# Predictions of a model fitted to DFT (not simulated directly)

With ML-r²SCAN+rVV10, averaged at 300 K, we obtain for TlLiGeS3 (space group C2/m) a direction-averaged hole mass of 0.95 mₑ.

Calculations on amorphous Si39Ta38Ti12Al11 oxide with an ML model of a learned potential yield a mass density of 4.22 g cm⁻³.

With ML-DFT (r2SCAN), we obtain for SnZn2GeP4 (space group P-4m2) a formation enthalpy of -0.24 eV per atom.

With ML-DFT (r2SCAN), we obtain for calcium scandium sulfide (CaSc2S4) (space group Fd-3m) a hole effective mass of 1.25 mₑ.

With ML-DFT (r2SCAN), we obtain for Ti5Nb3SnO (space group C2221) an estimated VBM–CBM gap of 0.00 eV.

With ML-DFT (r2SCAN), we obtain for Zn5Ga2Al4 (space group C2/m) an estimated VBM–CBM gap of 0.00 eV.

Calculations on Ni2RhSe4 (space group P-4m2) with ML-hybrid DFT (HSE06) yield an estimated VBM–CBM gap of 0.00 eV.

Calculations on a (110)-oriented Mn2GeS4 surface (space group Pnma) (from the bulk band edges) with ML-hybrid DFT (HSE06) yield a VBM depth below vacuum of 6.44 eV.

Calculations on the (01-12) surface plane of Ni-Pt-Al compound NiPt3Al6 (space group P3m1) with ML-RPBE yield an E_ads(C) from RPBE of 3.20 eV.

With an ML model of a learned potential, we obtain for amorphous Ge14Si12Te74 a mass density of 4.98 g cm⁻³.

With ML-DFT (r2SCAN), we obtain for Ca2SiO4 (space group Imma) an isotope-pure κph at T = 300 K, averaged over directions (BTE, r2SCAN) of 6.4 W/m·K.

With an ML model of a learned potential, we obtain for melt-quenched amorphous Al19.6Ge18.8O50.5N11.1 a mass density of 3.48 g cm⁻³.

With ML-DFT (r2SCAN), we obtain for Mo3Al on amorphous Al2O3 with 7 O/nm² between them (remark: a learned potential made the glass) an unrelaxed interfacial separation energy per unit area of 2.14 J m-2.

Calculations on amorphous Al61Se32Y7 oxide with ML-DFT (r2SCAN) (remark: a learned potential made the glass) yield a per-atom formation energy of -2.65 eV per atom.

With an ML model of a dielectric-dependent hybrid + SOC, we obtain for a silver niobate/NaTaxNb1−xO3 (x = 0.25) heterostructure, coherently strained to (001)-oriented PrScO3 (remark: this method failed a lab check) a valence band step from NaTa0.25Nb0.75O3 to AgNbO3 of 0.64 eV.

With ML-DFT-PBEsol, we obtain for Y2LuSc2GeRh5 (space group P63/mmc) an incompressibility of 131 GPa.